Values estimated by a neural network for known or invented materials.

| Compound | Space group | Method | Result |
|---|---|---|---|
| PuNa2Cs2Te4 | C2/m | ML-r2SCAN+rVV10 | hole eff. mass 1.74 m₀ |
| CdAg2SiTe3S | Cm | ML-r2SCAN+rVV10 | hole eff. mass 0.56 m₀ |
| ZnGe4O9 | P321 | ML-DFT-r2SCAN | hole eff. mass 9.6 m₀ |
| vanadium(V) fluoride | Pnma | ML-r2SCAN+U+rVV10 | hole eff. mass 14.7 m₀ |
| Zn11H4S11Br8O2 | R-3m | ML-r2SCAN+rVV10 | hole eff. mass 2.49 m₀ |
| BiSrSe3 | C2/m | ML-r2SCAN+rVV10 | hole eff. mass 0.73 m₀ |
| GaSi3N5 | P63/mmc | ML-DFT-r2SCAN | hole eff. mass 1.51 m₀ |
| LaCu2YbBa2O7 | Ima2 | ML-DFT-r2SCAN | hole eff. mass 0.68 m₀ |
| HgGeI4 | C2/m | ML-r2SCAN+rVV10 | hole eff. mass 0.84 m₀ |
| C17H12FSnO | P-1 | ML-r2SCAN+rVV10 | hole eff. mass 6.2 m₀ |
| C8H8CuN6O4 | P21/c | ML-r2SCAN+rVV10 | hole eff. mass 13.1 m₀ |
| C7H5BrO2 | Fdd2 | ML-r2SCAN+rVV10 | hole eff. mass 6.2 m₀ |
| lithium hexafluorostannate | P-31m | ML-r2SCAN+rVV10 | hole eff. mass 7.0 m₀ |
| BrF8P | C2/c | ML-r2SCAN+rVV10 | hole eff. mass 19.2 m₀ |
| YTiTaO6 | P312 | ML-r2SCAN+rVV10, averaged at 300 K | direction-averaged hole mass 2.52 m₀ |
| VCu2RbTe4 | Ama2 | ML-DFT-r2SCAN | hole eff. mass 0.78 m₀ |
| Ti2GeO6 | I4/m | ML-DFT-r2SCAN | hole eff. mass 2.54 m₀ |
| Ba2NiO2Br2 | I4/mmm | ML-r2SCAN+rVV10 | hole eff. mass 0.92 m₀ |
| SbF4 | I4/mmm | ML-r2SCAN+rVV10 | hole eff. mass 1.92 m₀ |
| RbNbMoO6 | P3 | ML-DFT-r2SCAN | hole eff. mass 6.6 m₀ |
| TmLuBi4Cl2O8 | P212121 | ML-DFT-r2SCAN | hole eff. mass 1.92 m₀ |
| V2MgBr6 | C2/m | ML-r2SCAN+U+rVV10 | hole eff. mass 9.5 m₀ |
| LaCsS2 | R-3m | ML-r2SCAN+rVV10 | hole eff. mass 1.49 m₀ |
| HgGaBO4 | C2 | ML-r2SCAN+U | hole eff. mass 3.05 m₀ |